Surrogate-model predictions

Formula; Symmetry; System; Functional; Remark; Result
wurtzite GaN; -; Ga_i-Li_i complex; ML-predicted HSE06; shallow levels aren't counted; distance of the +4/+2 level below the conduction band 1.66 eV
monoclinic HfO2; P21/c; P on O's site next to interstitial N; ML-HSE06; shallow levels aren't counted; transition level for +8/+6 relative to the VBM 0.28 eV
ZnSe; -; Si interstitial [-2], zinc-blende; ML-predicted r2SCAN; -; energy barrier for diffusion (excluding formation) 0.96 eV
Al2O3; C2/m; migration of interstitial S, θ-phase, charge +2; estimated HSE06; -; rate-limiting migration barrier 0.77 eV
monoclinic ZrO2; -; Lu_Zr substitutional defect and Cl substituting for O side by side; ML-estimated HSE06; -; pair binding energy at total charge 0 0.48 eV
hexagonal La2O3; P-3m1; first-neighbour pair formed by S occupying one O site and Cr at an interstitial site; ML-HSE06; shallow levels aren't counted; transition level above valence band (+1/0) 3.66 eV
bixbyite In2O3; Ia-3; interstitial H next to interstitial vanadium (V, which isn't a vacancy); surrogate HSE; shallow levels aren't counted; ε(+/0) − E_v 2.59 eV
4H-SiC; P63mc; K replacing a Si atom paired with a vacancy on the Si site; estimated HSE06; -; equilibrium binding energy at mid-gap 2.54 eV
monoclinic Ga2O3; -; one Be atom in an interstitial position immediately neighbouring Cl occupying one O site; ML-estimated HSE06; -; binding energy (positive if they attract) (between neutral defects) 0.05 eV
zinc-blende GaAs; F-43m; Ba atom occupying a Ga site paired with In on the Ga site; ML-predicted HSE06; -; binding energy (positive if they attract) (Ba_Ga(-1) + In_Ga(0) → Ba_Ga–In_Ga(-1)) -0.01 eV
elemental silicon; -; vanadium diffusing interstitially, +3 charge state; ML-predicted r²SCAN; -; migration barrier 1.35 eV
alpha-quartz GeO2; -; nearest-neighbor pair of C replacing an O atom and B on the Ge site; estimated HSE06; -; binding energy for E_F pinned at the host's own trapped hole's level 4.76 eV